Estimated by a model fitted to DFT

crystal	functional	work of separation [J/m²]
cubic C(110)/rhombohedral BaSnF₆(01-12) interface	surrogate r²SCAN+rVV10	0.5